These calculated values have been blurred a little, so none is exact

hexagonal GaN, Sn_Ga-V_Ga pair | approximate HSE06 | transition level above valence band (-1/-2) 1.93 eV
ZnTe in F-43m, diffusing Ag interstitials with charge +1, zinc-blende | approximate HSE06 | activation energy for migration (in all three dimensions) 0.58 eV
silicon, Se-on-Si substitution and the Pt_Si substitutional defect on neighbouring sites | approximate HSE06 | position of the +2/+1 level above the VBM 0.69 eV
sapphire (Al2O3), Ge_Al substitution next to a Ge_Al substitution | approximate HSE06 (remark: some electrons of Ge_Al–Ge_Al(-4) may be the host's own) | (-2/-4) level measured from the valence band maximum 7.47 eV
zinc-blende GaP, B interstitial carrying total charge +1 | approximate r2SCAN | migration barrier (in all three dimensions) 0.91 eV
α-quartz SiO2, N on the O sublattice as a nearest neighbour of Al at a site normally held by Si | approximate HSE06 | ε(-1/-2) measured down from the conduction band edge 2.24 eV
wurtzite AlN in P63mc, nearest-neighbor pair of a Zr_Al substitution and a Be_Al substitution | approximate HSE06 (remark: at or just beyond a band edge in HSE06) | transition level for -1/-2 relative to the VBM 5.88 eV
germanium, As_Ge substitution next to Si replacing a Ge atom | approximate HSE06 | binding energy (positive if they attract) (between neutral defects) -0.4 eV
HfO2 in Pca21, Al at a site normally held by Hf adjacent to N substituting for O | approximate HSE06 | energy lowering upon pairing, Al_Hf(-1) + N_O(+2) → Al_Hf–N_O(+1) 1.58 eV
monoclinic Ga2O3, Al_Ga-Be_Ga pair | approximate HSE06 | +1/0 level below the conduction band minimum 3.68 eV
SiC, interstitial Ge, q = 0, 4H | approximate r2SCAN | migration barrier (within the (0 0 1) plane) 1.87 eV
cubic diamond (C), substitutional boron on the carbon sublattice paired with magnesium substituting for carbon | approximate HSE06 | neutral complex dissociation energy 3.17 eV
GaSb in F-43m, Fe_Ga–V_Ga complex [-3], zinc-blende, unpaired electrons: 5 | approximate r2SCAN | migration enthalpy (in all three dimensions) 1.38 eV
h-BN, V_B-H_i pair | approximate HSE06 | thermodynamic 0/-1 level above the valence band 1.33 eV
Si2N2O in Cmc21, interstitial Sb diffusion, orthorhombic, charge -1 | approximate HSE06 | rate-limiting migration barrier (along [0 0 1]) 0.89 eV
InGaZnO4 in P2/m, N interstitial [+3], ordered crystalline | approximate HSE06 | migration barrier (along [0 1 0]) 0.79 eV